# Output of a DFT surrogate

ML-r2SCAN run on rhombohedral Ti4Ga9 (R-3m) finished: lowest plasma frequency ωp = 2.45 eV
ML-r2SCAN run on BaMg5Zn2 (Immm) finished: lowest plasma frequency ωp = 4.48 eV